Rough figures, taken from calculations and perturbed at random.

For the segregation energy E_seg from the bulk of a-Ti0.50Ge0.50/Ge interface model 2 with Sb_Ge in plane 4 (site 1, 4 Ge in the first shell), approximate r2SCAN (VASP, relaxed) yields -0.19 eV.
Entry for a-Pt0.50Si0.50/Si interface model 3 with Sb_Si in plane 4 (site 1, 4 Si in the first shell): approximate HSE06+SOC segregation energy E_seg from the bulk = about -1.17 eV.
The segregation energy E_seg from the bulk for S substituting for Si in the film (site 1, 2 Ti and 4 Si neighbors) of the amorphous Ti0.50Si0.50/Si contact (wide sample 4), according to approximate r2SCAN (Ansatz, on VASP's structure, force limit: 0.015, k points: 3), is about -3.1 eV.
For a system consisting of a-Ti0.50Si0.50/Si interface model 1 with Ga_Si in plane 5 (site 2, 4 Si in the first shell), the approximate r2SCAN (VASP, relaxed) segregation energy E_seg from the bulk is about -0.82 eV.
The approximate HSE06+SOC segregation energy E_seg from the bulk for S for Si in plane 1 (site 2, with 2 Ti and 3 Si as neighbours) at a contact of amorphous Ti0.50Si0.50 on Si, sample 13 is -1.56 eV.
Going by approximate HSE06+SOC, the segregation energy E_seg from the bulk for Se_Si on the film side of the a-Ti0.50(Si,Ge)0.50/Si0.5Ge0.5 interface (sample 21, site 5, coordination: 7 Ti + 1 Ge) should be -2.66 eV.
We report the approximate HSE06 (Ansatz, unrelaxed, k points: 2) segregation energy E_seg from the bulk for B for Ge in plane 2 (site 2, with 2 Ge and 2 Si as neighbours) at a contact of amorphous Ti0.62(Si,Ge)0.38 on Si0.5Ge0.5, sample 1 as -0.28 eV.
The segregation energy E_seg from the bulk that approximate r2SCAN (Ansatz, unrelaxed) assigns to the B dopant occupying Si site 1 in layer 3 of an amorphous Ti0.50(Si,Ge)0.50 contact to Si0.5Ge0.5 (2 Ge and 2 Si nearest neighbors, sample 16) is 0.14 eV.
Note on the In-for-Si substitution in layer 2 of a-Ti0.50Si0.50/Si interface sample 2 (site 1, NN: 1 Ti + 4 Si): segregation energy E_seg from the bulk with approximate r2SCAN (VASP, relaxed, spin orbit: False) is -1.70 eV.
Entry for Al for Si in plane 2 (site 2, with 4 Si as neighbours) at a contact of amorphous Ti0.33Si0.67 on Si, sample 4: approximate r2SCAN (VASP, relaxed, k points: 4) segregation energy E_seg from the bulk = about -0.52 eV.
When a-Ti0.50Si0.50/Si interface model 5 with B_Si in plane 4 (site 1, 4 Si in the first shell) is treated with approximate HSE06+SOC, the segregation energy E_seg from the bulk is about -1.04 eV.
Based on approximate r2SCAN (VASP, unrelaxed, k points: 3), the segregation energy E_seg from the bulk for As for Si in plane 4 (site 1, with 4 Si as neighbours) at a contact of amorphous Ti0.50Si0.50 on Si, wide sample 5 is estimated at about -0.60 eV.
